Machine-learning estimates, not calculations

compound; symmetry; case; method; remark; result
monoclinic HfO2; P2_1/c; complex of an Al atom occupying a Hf lattice site and a Hf-site vacancy; ML-HSE06; shallow levels aren't counted; (−/0) CTL above the VBM 1.23 eV
2H-MoS2; P63/mmc; Ca on Mo's site next to Ni on Mo's site; ML-estimated HSE06; shallow levels aren't counted; (2−/−) CTL above the VBM 0.82 eV
CuAu-I ordered InGaAs2; P-4m2; Re on Ga's site next to Zr on Ga's site, an ordered alloy; surrogate HSE06; shallow levels aren't counted; (+/2+) CTL above the VBM 0.18 eV
BN; F-43m; F on N's site next to S on N's site; estimated HSE06; shallow levels aren't counted; (0/+) CTL above the VBM 4.79 eV
InGaZnO4; P2/m; O on Ga's site next to a vacancy of Ga, an ordered alloy; ML-predicted HSE06; shallow levels aren't counted; (−/+) CTL above the VBM 1.22 eV
diamond cubic Si; -; complex of a substitutional Hf dopant and a substitutional S dopant; estimated HSE06; shallow levels aren't counted; (0/+) CTL above the VBM 0.7 eV
monoclinic Ga2O3; -; complex of an I atom occupying an O lattice site and Li at an interstitial site; surrogate HSE06; shallow levels aren't counted; (3+/4+) CTL above the VBM 0.31 eV
diamond-cubic Ge; Fd-3m; complex of a substitutional S dopant and a substitutional Te dopant; estimated HSE06; shallow levels aren't counted; (0/2+) CTL above the VBM 0.65 eV
rutile GeO2; -; complex of Fe at an interstitial site and Na at an interstitial site; ML-predicted HSE06; shallow levels aren't counted; (3+/4+) CTL above the VBM 0.34 eV
wurtzite AlN; -; complex of H at an interstitial site and Na at an interstitial site; estimated HSE06; shallow levels aren't counted; (0/2+) CTL above the VBM 2.62 eV
α-quartz SiO2; P3221; interstitial Cr next to interstitial F; ML-HSE06; shallow levels aren't counted; (0/+) CTL above the VBM 3.84 eV
α-Al2O3; R-3c; N on O's site next to interstitial Na; ML-HSE06; shallow levels aren't counted; (0/+) CTL above the VBM 2.38 eV
rock salt MgO; -; complex of a Li atom occupying a Mg lattice site and a Sn atom occupying a Mg lattice site; ML-HSE06; shallow levels aren't counted; (−/+) CTL above the VBM 4.95 eV
ordered Hf0.5Zr0.5O2; Pc; complex of an Y atom occupying a Hf lattice site and Li at an interstitial site, atomically ordered alloy; estimated HSE06; shallow levels aren't counted; (0/+) CTL above the VBM 0.47 eV
anatase (O2Ti); -; complex of a C atom occupying a Ti lattice site and an Y atom occupying a Ti lattice site; ML-estimated HSE06; shallow levels aren't counted; (−/0) CTL above the VBM 1.28 eV
C-type O3Sc2; -; complex of a Ni atom occupying a Sc lattice site and an Y atom occupying a Sc lattice site; ML-predicted HSE06; shallow levels aren't counted; (−/0) CTL above the VBM 1.6 eV
HfSiO4; I41/amd; Ag on Hf's site next to a vacancy of Si; surrogate HSE06; shallow levels aren't counted; (−/0) CTL above the VBM 0.77 eV
2H-WS2; P63/mmc; In on W's site next to Mo on W's site; ML-predicted HSE06; shallow levels aren't counted; (2−/−) CTL above the VBM 0.51 eV
rutile SnO2; P42/mnm; Ag on Sn's site next to Ge on Sn's site; surrogate HSE06; shallow levels aren't counted; (2−/−) CTL above the VBM 1.54 eV
alpha-GaN; -; complex of a Sb atom occupying a Ga lattice site and a Ta atom occupying a Ga lattice site; ML-predicted HSE06; shallow levels aren't counted; (+/2+) CTL above the VBM 3.04 eV
zinc blende AsGa; -; complex of a Sc atom occupying a Ga lattice site and N at an interstitial site; estimated HSE06; shallow levels aren't counted; (−/0) CTL above the VBM 0.64 eV
4H-CSi; -; complex of a S atom occupying a C lattice site and Ni at an interstitial site; ML-HSE06; shallow levels aren't counted; (+/2+) CTL above the VBM 1.84 eV
zinc blende GaP; -; complex of a Be atom occupying a Ga lattice site and a Na atom occupying a Ga lattice site; ML-predicted HSE06; shallow levels aren't counted; (2−/−) CTL above the VBM 0.61 eV
2H-Se2W; -; complex of a Ca atom occupying a W lattice site and Co at an interstitial site; ML-HSE06; shallow levels aren't counted; (−/0) CTL above the VBM 0.33 eV
Cu2O; Pn-3m; Ba on Cu's site next to Mo on Cu's site; ML-estimated HSE06; shallow levels aren't counted; (0/+) CTL above the VBM 2 eV
monoclinic O2Zr; -; complex of a Cd atom occupying a Zr lattice site and a La atom occupying a Zr lattice site; ML-HSE06; shallow levels aren't counted; (3−/−) CTL above the VBM 1.67 eV
diamond (C); -; complex of a substitutional Zn dopant and Ni at an interstitial site; ML-predicted HSE06; shallow levels aren't counted; (0/+) CTL above the VBM 1.09 eV
β-N4Si3; -; complex of a Li atom occupying a Si lattice site and a Si-on-N antisite; ML-estimated HSE06; shallow levels aren't counted; (0/+) CTL above the VBM 1.96 eV
zinc-blende SiGe; F-43m; Sn on Ge's site next to interstitial Fe, an ordered alloy; ML-predicted HSE06; shallow levels aren't counted; (0/+) CTL above the VBM 0.53 eV